Approximate values from a learned model for possibly hypothetical materials:

Calculations on LuIrO$_{4}$ (space group P2/c) with ML-DFT (r2SCAN) yield an intraband plasma frequency of 1.0 eV.

Calculations on Al15VFeAs9S11 (space group #5) with ML-r2SCAN+rVV10 yield an intraband plasma frequency of 0.5 eV.

Calculations on Ca4AuGa (space group C2/c) with ML-DFT (r2SCAN) yield an intraband plasma frequency of 2.6 eV.

With ML-DFT (r2SCAN), we obtain for Mg$_{3}$Ga$_{3}$Al (space group P2) an intraband plasma frequency of 5.4 eV.